Estimates, from a fitted model

# ML-estimated formation enthalpy [eV per atom]; ML-estimated atomic volume Ω [Å³/atom]
Mg-Ti compound Mg3Ti [P63/mmc] | 0.01 21.0
Li-Er-Nb-Ir compound Li10Er7Nb3Ir9 | -0.49 17.26
Ti5Ge4 (titanium germanide) | -0.73 16.01
ErFeS3 (erbium iron sulfide) | -1.45 19.21
HoCoS3 (holmium cobalt sulfide) | -1.39 17.87
As2O7Sr2 | -2.39 14.86
Pt-Au compound PtAu | 0.03 15.83
Er15Ca2P2S15 | -2.13 21.8